Machine-learning estimates (not calculations).

* C8H10N4OS2 (P21): ML-r2SCAN+rVV10 electron effective mass 5.9 m0
* SrAl₄Sb₂O₁₂ (I4/m): ML-r2SCAN electron effective mass 0.45 m0
* Bi7Ta3O18 (P1), W on Ta's site, in the growth that favours it most: ML-r2SCAN with HSE06 band edges (remark: further charges may be stable) formation energy ΔEf with the Fermi level at the center of the bandgap 0.27 eV
* junction between InₓAl₁₋ₓN (x = 0.3125) and AlₓGa₁₋ₓN (x = 0.4375) (substrate: AlN(0001)): ML-HSE06 + SOC (remark: this method failed a lab check) conduction-band edge of Al₀.₄₃₇₅Ga₀.₅₆₂₅N above that of In₀.₃₁₂₅Al₀.₆₈₇₅N 0.87 eV
* a-TaSiYScON (16.9 at.% Ta, 12.2 at.% Si, 5.4 at.% Y, 1.4 at.% Sc, 38.4 at.% O and 25.6 at.% N): ML-r2SCAN (remark: a learned potential made the glass) predicted bandgap energy with band tails included 2.62 eV
* CsNpTaTi₃Cd₃O₁₅ (Imma): ML-r2SCAN electron effective mass 3.6 m0
* Fe8Al2Si (C2/m), (40-3) surface: ML-r2SCAN E_surf 2.12 J/m2
* ZrONi bilayer: ML-r2SCAN+rVV10 (remark: this method failed a lab check) work of separation W_sep 0.406 J/m2